Mg5PdGa4 (P4/mmm) / ML-r2SCAN meta-GGA / bulk modulus 62 GPa
ordered Mg0.8Cd0.2Se (I-4, no. 82) / ML-r2SCAN+rVV10 / bulk modulus 51.3 GPa
a-SiO2–Ti3Os interface / ML-r2SCAN meta-GGA (remark: a learned potential made the glass) / unrelaxed work of separation 3.02 J/m²
a-HfO2–crystalline PtRe interface / ML-r2SCAN meta-GGA (remark: a learned potential made the glass) / unrelaxed work of separation 2.12 J/m²
Al0.875In0.125As/Zn0.625Hg0.375S heterojunction on Zn0.375Cd0.625Se(001) / ML-HSE06 + SOC (remark: this method failed a lab check) / hole barrier from the first layer into the second 0.52 eV
Li2Al2GeTe6 (Cc, no. 9) / ML-HSE06 hybrid DFT / estimated band gap 1.46 eV
La3CoAlS7 (Cm, no. 8), at 300 K / ML-r2SCAN meta-GGA / isotopically pure lattice thermal conductivity 1.03 W/(m K)
a-HfSiO4–largely disordered MgSr interface, with 4.5 interfacial O atoms per nm² / ML-r2SCAN meta-GGA (remark: a learned potential made the glass) / unrelaxed work of separation 2.50 J/m²
In0.875Ga0.125As/In0.8125Al0.1875As0.6875P0.3125 on AlAs0.375Sb0.625(001) / ML-HSE06 + SOC (remark: this method failed a lab check) / electron barrier from the first layer into the second 0.39 eV
P63/mmc Mg(0001) on C2/c ZrMo2O8(001) / ML-r2SCAN+rVV10 with HSE06 band edges (remark: this method failed a lab check) / electron barrier 0.32 eV
Au6IrBi (Pmm2, no. 25) / ML-r2SCAN meta-GGA / estimated band gap 0.00 eV
(103)-oriented Ba2BeCu2HgO6 surface (P4/mmm, no. 123), from the bulk band edges / ML-r2SCAN meta-GGA / ionization potential 4.28 eV
(0001)-oriented Pt12Cu6Ti surface (R-3, no. 148) / ML-RPBE / adsorption energy of OH by RPBE 0.80 eV
K3LiGeO4 (Pbca, no. 61) / ML-r2SCAN meta-GGA / mean electron mass 0.47 electron masses
amorphous Hf0.13Te0.42S0.45 / ML-r2SCAN+rVV10 (remark: a learned potential made the glass) / formation energy -0.38 eV/atom
K2NbGe4O11 (I4/m, no. 87) / ML-r2SCAN meta-GGA / energy of formation -2.05 eV per atom
amorphous SiO2/HfO2 interface modified by an oxide layer of 50 at.% In and 50 at.% U on a cation basis / ML-r2SCAN meta-GGA (remark: a learned potential made the glass; this method failed a lab check; the HfO2 is largely crystalline) / threshold shift -0.130 V
RhGe4S8 (R-3m, no. 166) / ML-r2SCAN meta-GGA / shear modulus 32.9 GPa
Y4Po3 (C2/m, no. 12) / ML-r2SCAN meta-GGA / plasma frequency 2.03 eV
(001)-oriented Bi10Mn11Sb2S23 surface (Pm, no. 6) / an ML model of the study of adsorption in HSE06+D4 (starting from r2SCAN's structures) / adsorption energy of S by HSE06+D4 -0.19 eV
(001)-oriented Ta4AlGe surface (I422, no. 97) / ML-r2SCAN meta-GGA / work function 4.40 eV
NiCd3Se4 (Pmn21, no. 31) / ML-HSEsol / static permittivity 9.8
YTa4Cd (F-43m) / ML-r2SCAN meta-GGA / bulk modulus 136 GPa
W(110)/SnO2(101) / ML-r2SCAN+rVV10 (remark: this method failed a lab check) / work of separation 3.67 J/m²